Properties predicted by machine learning for known or invented materials

Compound, Theory, Remark, Formation energy E_f [eV per atom]
P44S56 glass, ML-r2SCAN+rVV10, a learned potential made the glass, -0.13
amorphous Ge21Se24Te55, ML-r2SCAN+rVV10, a learned potential made the glass, 0.00
La52Se41Ti7 glass, ML-r2SCAN+rVV10, a learned potential made the glass, -1.55
amorphous Al27S73, ML-r2SCAN+rVV10, a learned potential made the glass, -0.69
glassy Al66Co19B15, ML-r²SCAN, a learned potential made the glass, -0.07
glassy Co36Fe33Ta26Ni5, ML-r²SCAN, a learned potential made the glass, 0.07
amorphous Fe82Al7Hf6Ba5 oxide, ML-r2SCAN+rVV10, a learned potential made the glass, -2.35
82.4ZrO2-17.6Bi2O3 glass (mol%), ML-r2SCAN+rVV10, a learned potential made the glass, -3.03
37.9Al2O3-24.8SiO2-19.3TiO2-17.9HfO2 glass (mol%), ML-r2SCAN+rVV10, a learned potential made the glass, -3.25
Ta0.76Y0.24O0.84N0.947 glass, ML-r2SCAN+rVV10, a learned potential made the glass, -2.28
amorphous C56B44 at 2.381 g/cm³, ML-r2SCAN+rVV10, a learned potential made the glass, 0.42
amorphous Ga56Pb37In7 oxide, ML-r2SCAN+rVV10, a learned potential made the glass, -1.76
amorphous Zr73Co27 oxide, ML-r2SCAN+rVV10, a learned potential made the glass, -3.28
amorphous Mg93Zr7 oxynitride with 65% N, ML-r2SCAN+rVV10, a learned potential made the glass, -1.45
67.5SiO2-32.5Bi2O3 glass (mol%), ML-r2SCAN+rVV10, a learned potential made the glass, -2.24
Si0.9P0.1O0.309N1.161 glass, ML-r2SCAN+rVV10, a learned potential made the glass, -1.35